Estimated by a model fitted to DFT

| Formula | Symmetry | System | Functional | Remark | (7+/5+) level relative to the valence band maximum [eV] |
|---|---|---|---|---|---|
| monoclinic hafnium oxide | P2₁/c | C-As pair (C_O–As_Hf) | ML-HSE06 hybrid DFT | shallow levels aren't counted | 0.99 |